1. a-Te-Sb-Se (14 at.% Sb and 8 at.% Se, balance Te): ML-r2SCAN+D3 (remark: a learned potential made the glass) formation energy E_f 0.06 eV per atom
2. amorphous Si63Ta37 oxynitride with 29% N: ML-DFT-r2SCAN (remark: a learned potential made the glass) formation energy E_f -2.27 eV per atom
3. a-SiAlTaScON (17.1 at.% Si, 8.4 at.% Al, 5.9 at.% Ta, 3.5 at.% Sc, 61.1 at.% O and 3.9 at.% N): ML-DFT-r2SCAN (remark: a learned potential made the glass) formation energy E_f -2.89 eV per atom
4. amorphous Ga12Ge15Si10S63: ML-r2SCAN+D3 (remark: a learned potential made the glass) formation energy E_f -0.49 eV per atom
5. a-Te-Si (19 at.% Si, balance Te): ML-r2SCAN+D3 (remark: a learned potential made the glass) formation energy E_f 0.06 eV per atom
6. a-Si-As-S (24 at.% As and 12 at.% S, balance Si): ML-r2SCAN+D3 (remark: a learned potential made the glass) formation energy E_f -0.26 eV per atom
7. amorphous aluminum silicon yttrium oxide (Si/(Al+Si+Y) = 0.41, Y/(Al+Si+Y) = 0.06): ML-DFT-r2SCAN (remark: a learned potential made the glass) formation energy E_f -3.07 eV per atom
8. amorphous As53La41Ta6 oxynitride with 33% N: ML-DFT-r2SCAN (remark: a learned potential made the glass) formation energy E_f -2.16 eV per atom
9. a-Te-Ge-As (43 at.% Ge and 11 at.% As, balance Te): ML-r2SCAN+D3 (remark: a learned potential made the glass) formation energy E_f 0.08 eV per atom
10. a-Se-Ge-Si (6 at.% Ge and 4 at.% Si, balance Se): ML-r2SCAN+D3 (remark: a learned potential made the glass) formation energy E_f -0.02 eV per atom
11. a-Se-Ge-Te-Sb (21 at.% Ge, 12 at.% Te and 7 at.% Sb, balance Se): ML-r2SCAN+D3 (remark: a learned potential made the glass) formation energy E_f -0.12 eV per atom
12. a-S-Si (34 at.% Si, balance S): ML-r2SCAN+D3 (remark: a learned potential made the glass) formation energy E_f -0.62 eV per atom